These calculated values have been blurred a little, so none is exact.

In the approximate r2SCAN+rVV10 with HSE06 band edges description of BN on Mo0.5W0.5Se2 (remark: this method failed a lab check: barrier for holes), the valence band offset of Mo0.5W0.5Se2 with respect to BN is 1.49 eV.
Entry for ScRh3(110) (Pm-3m)/SnSb2Te4(0001) (R-3m) (remark: this method failed a lab check: a barrier's change between two metals on one substrate): approximate r2SCAN+rVV10 with HSE06 band edges p-type barrier height = 0.12 eV.
Going by approximate r2SCAN+rVV10 with HSE06 band edges, the valence band offset of LaOI with respect to BN for 1L-BN/1L-LaOI (remark: this method failed a lab check: barrier for holes) should be about -0.3 eV.
In approximate DFT-r2SCAN, the migration energy (E_m) for three-dimensional transport associated with vacancy-assisted diffusion of substitutional copper on cadmium sites in zincblende cadmium telluride (F-43m, q=-2, unpaired electrons: 1) is about 0.5 eV.
Modelling 1L-LaOBr/1L-In2Se3-oct (remark: this method failed a lab check: barrier for holes) with approximate r2SCAN+rVV10 with HSE06 band edges, one finds that the valence band offset of In2Se3-oct with respect to LaOBr is 1.62 eV.
Next is sulfur diffusing interstitially in bulk 2H-tungsten diselenide (P6_3/mmc, q=0), where approximate DFT-r2SCAN puts the upper-bound migration barrier for 3D percolation at 2.56 eV.
Approximate PBE0 predicts the binding energy of the complex (positive if bound) for Ca_Al⁰ + Va_N⁺¹ → (Ca_Al–Va_N)⁺¹ for the complex formed by a vacant nitrogen site and aluminum-site calcium in wurtzite aluminum nitride (P6_3mc) to be 2.5 eV.
In the case of Cl in Mo at 500 K, the grain boundary segregation free energy from approximate DFT-r2SCAN is about -2.2 eV.
Within the approximate r2SCAN+rVV10 with HSE06 band edges approximation, the valence band offset of SiO2 with respect to SrTe for SiO2(01-11) (P3_221) on SrTe(100) (Fm-3m) takes the value about -4.72 eV.
We report the approximate HSE06+SOC valence band offset of Si0.78125Ge0.21875 with respect to Si0.5625Ge0.4375 for the SiGe (21.875% Ge)/SiGe (43.75% Ge) interface on Si0.5Ge0.5(001) as about -0.2 eV.
If you need the energy change on segregation from the bulk for the B-for-Si substitution in layer 2 of a-Ti0.50Si0.50/Si interface sample 15 (site 4, NN: 1 Ti + 4 Si), approximate r2SCAN (Ansatz, on VASP's structure) gives -0.3 eV.
The table lists the approximate DFT-r2SCAN migration energy for two-dimensional diffusion in the (0 0 1) plane for manganese diffusing interstitially in rhombohedral yttrium oxyfluoride (R-3m, q=+2, unpaired electrons: 5) (remark: In r2SCAN the search met a form with two or more host atoms on other elements' sites, 2.6 eV under the path's top) as 2.9 eV.
